Surrogate-model predictions

{"formula": "P63/mmc Mg(10-11) on P3121 GaPO4(10-10)", "xc": "ML-estimated r²SCAN+rVV10", "remark": "this method failed a lab check: work of separation", "interfacial work of separation [J/m²]": 1.6}
{"formula": "P4mm PbTiO3(100) on P213 FeSi(100)", "xc": "ML-estimated r²SCAN+rVV10", "interfacial work of separation [J/m²]": 1.8}
{"formula": "I4/m Hf5Te4(100) on Fm-3m CdF2(110)", "xc": "ML-estimated r²SCAN+rVV10", "remark": "this method failed a lab check: work of separation", "interfacial work of separation [J/m²]": 1.1}
{"formula": "P63/mmc Mo2GaC(0001) on R-3m RbLuO2(0001)", "xc": "ML-estimated r²SCAN+rVV10", "remark": "this method failed a lab check: work of separation", "interfacial work of separation [J/m²]": 0.4}
{"formula": "film of Y5Si3(0001) [P6_3/mcm] on YB4(100) [P4/mbm]", "xc": "ML-estimated r²SCAN+rVV10", "interfacial work of separation [J/m²]": 3.2}
{"formula": "film of Fe(110) [Im-3m] on Zr5Si3(10-10) [P6_3/mcm]", "xc": "ML-estimated r²SCAN+rVV10", "interfacial work of separation [J/m²]": 4.3}
{"formula": "TiAl(101) on NiSi(111) (MnP structure)", "xc": "ML-estimated r²SCAN+rVV10", "remark": "this method has passed no lab check, and failed one on pairs that react", "interfacial work of separation [J/m²]": 3.4}
{"formula": "Pb(111) bonded to Sn-terminated orthorhombic perovskite-type SrSnO3(010)", "xc": "ML-estimated r²SCAN+rVV10", "remark": "this method failed a lab check: a work of adhesion's change between two substrates", "interfacial work of separation [J/m²]": 0.9}